{"formula": "Mg3ScFe4Ni12Pd4", "sg": "Pmmm", "xc": "ML-r2SCAN meta-GGA", "remark": "probably metallic, and in good metals electrons carry most of the heat", "minimum lattice thermal conductivity κ_min [W/m·K]": 1.20}
{"formula": "GaGe2Sb", "sg": "I-42d", "xc": "ML-r²SCAN+rVV10", "minimum lattice thermal conductivity κ_min [W/m·K]": 0.641}
{"formula": "Sc4Al6CrFe", "sg": "P-3m1", "xc": "ML-r2SCAN meta-GGA", "remark": "probably metallic, and in good metals electrons carry most of the heat", "minimum lattice thermal conductivity κ_min [W/m·K]": 1.33}
{"formula": "Hf2Tl7In3W6O30", "sg": "I4_1/a", "xc": "ML-r²SCAN+rVV10", "minimum lattice thermal conductivity κ_min [W/m·K]": 0.707}
{"formula": "Ba3SeS2", "sg": "P-6", "xc": "ML-r²SCAN+rVV10", "minimum lattice thermal conductivity κ_min [W/m·K]": 0.460}
{"formula": "Sr2FePdAs4", "sg": "P-1", "xc": "ML-r2SCAN meta-GGA", "remark": "probably metallic, and in good metals electrons carry most of the heat", "minimum lattice thermal conductivity κ_min [W/m·K]": 0.573}
{"formula": "Ca7Al10", "sg": "R-3m", "xc": "ML-r2SCAN meta-GGA", "remark": "probably metallic, and in good metals electrons carry most of the heat", "minimum lattice thermal conductivity κ_min [W/m·K]": 0.92}
{"formula": "Zn3Sn(CO3)4", "sg": "R3m", "xc": "ML-r2SCAN meta-GGA", "minimum lattice thermal conductivity κ_min [W/m·K]": 1.35}
{"formula": "LaFeSc", "sg": "P-62m", "xc": "ML-r2SCAN meta-GGA", "remark": "probably metallic, and in good metals electrons carry most of the heat", "minimum lattice thermal conductivity κ_min [W/m·K]": 0.512}
{"formula": "Al3Ge2PtAu3", "sg": "P321", "xc": "ML-r2SCAN meta-GGA", "remark": "probably metallic, and in good metals electrons carry most of the heat", "minimum lattice thermal conductivity κ_min [W/m·K]": 0.604}
{"formula": "Pb2Y3S6", "sg": "C2/m", "xc": "ML-r²SCAN+rVV10", "remark": "probably metallic, and in good metals electrons carry most of the heat", "minimum lattice thermal conductivity κ_min [W/m·K]": 0.539}
{"formula": "LaScSn2O7", "sg": "C2", "xc": "ML-r2SCAN meta-GGA", "minimum lattice thermal conductivity κ_min [W/m·K]": 1.11}
{"formula": "Ta6GaSb", "sg": "Pm-3", "xc": "ML-r2SCAN meta-GGA", "remark": "probably metallic, and in good metals electrons carry most of the heat", "minimum lattice thermal conductivity κ_min [W/m·K]": 0.651}
{"formula": "YAgOSe", "sg": "P4/nmm", "xc": "ML-r2SCAN meta-GGA", "minimum lattice thermal conductivity κ_min [W/m·K]": 0.750}
{"formula": "HgLaS2F", "sg": "P4/nmm", "xc": "ML-r2SCAN meta-GGA", "minimum lattice thermal conductivity κ_min [W/m·K]": 0.528}
{"formula": "MgZn2Cd3SnO8", "sg": "P-1", "xc": "ML-r2SCAN meta-GGA", "minimum lattice thermal conductivity κ_min [W/m·K]": 1.11}